Machine-learning estimates (not simulated directly)

Crystal	Space group	Method	Density [g/cm³]
SrCd16Zn15Te32	P-42m	ML-HSEsol	5.73
Zn₄GeO₅	P6̄m2, No. 187	ML-r²SCAN+U	5.29
Ti₇Ge₃Se₂₀	Cmmm, No. 65	ML-r²SCAN	5.02
Mg₃BeTe₄	P4̄3m, No. 215	ML-r²SCAN	3.99